{"formula": "triclinic Zn2OTe", "sg": "P1, #1", "xc": "ML-hybrid DFT (HSE06)", "estimated energy band gap [eV]": 1.03}
{"formula": "tetragonal ordered Sn0.5Ge0.5Se2(110) slab", "sg": "I-4, #82", "xc": "ML-r2SCAN+rVV10", "E_vac − E_VBM [eV]": 5.86}
{"formula": "Al3Sc(111) deposited on B-ended CuAl2-structured W2B(001)", "xc": "ML-r2SCAN+rVV10", "remark": "this method failed a lab check", "interfacial cleavage energy [J m-2]": 3.27}
{"formula": "amorphous Sb50Te43Se7", "xc": "ML-r2SCAN+rVV10", "remark": "a learned potential made the glass", "E_form [eV atom⁻¹]": 0.02}